Estimates, from a fitted model

# ML-estimated polycrystalline Young's modulus [GPa]; ML-estimated thermal conductivity [W/(m K)]
vanadium magnesium carbide (V$_{2}$MgC): 215 32.1
orthorhombic titanium germanide (TiGe) [Pnma]: 194 7.2
Cd$_{3.34}$Ge$_{0.66}$Al$_{0.86}$: 53 32.8
monoclinic Er$_{2}$Yb$_{0.4}$Sm$_{1.6}$Lu$_{2}$Si$_{6}$O$_{21}$ [C2/m]: 180 3.91
zirconium titanium boride (Zr$_{0.6}$Ti$_{0.4}$B$_{2}$): 539 104
Nb-Co compound Nb$_{8.75}$Co$_{4.25}$: 180 15.0
Cr0.93Fe0.07: 287 17.2
Ti-Tm compound Ti$_{2}$Tm$_{3}$: 69 5.2
Co-Ni-Zn compound Co$_{1.26}$Ni$_{0.74}$Zn$_{11}$: 133 37.9
trigonal Sr(HO)$_{2}$ [P$\bar{3}$m1]: 48.1 8.5
dysprosium zirconium sulfide (Dy$_{2}$Zr$_{2}$S$_{7}$): 102 1.06
copper palladium oxide (Cu$_{0.15}$Pd$_{0.85}$O$_{2}$): 137 9.8
NdCsMn$_{4}$Ge$_{2}$O$_{10}$: 113 2.07
Ga0.69Fe2.31V: 231 12.0
Zr$_{3}$Ti$_{2}$P$_{3}$C$_{2}$: 281 16.3
titanium tantalum palladium antimonide (Ti$_{2}$TaPdSb$_{2}$): 127 5.9
cubic barium gallium oxide (Ba$_{3}$Ga$_{2}$O$_{6}$) [Pm$\bar{3}$m]: 123 2.39
cadmium zirconium selenide (Cd$_{3}$Zr$_{2}$Se$_{7}$): 50 1.01
tantalum vanadium carbide (Ta$_{0.08}$V$_{0.92}$C): 461 28.2
Ba0.03Sr2.97Sb1.5Bi0.49Te0.01: 47.7 0.84
Ca$_{7}$Ti$_{10}$V$_{4}$C$_{2}$N$_{5}$: 165 4.48
Ta-Ni-Au compound Ta$_{5}$Ni$_{4}$Au: 235 15.1
Co-Cr compound Co$_{5}$Cr$_{6}$: 267 11.2
La-Ru compound LaRu: 66 26.3
Sb2O2.81Se0.19: 49.6 1.43
hafnium niobium boride (Hf$_{0.8}$Nb$_{0.2}$B$_{2}$): 539 82
ZrNb$_{4}$CPb$_{4}$: 142 10.0
Y$_{7}$C$_{2}$Br$_{12}$N: 37.0 1.20
orthorhombic zirconium lead oxide (ZrPbO$_{4}$) [Pbcn]: 150 5.1
terbium niobium oxide (Tb$_{3}$NbO$_{7}$): 195 0.98
Hf0.24Ti0.76N: 444 44.9
Rb0.3Cs1.7PdC2: 31.8 1.76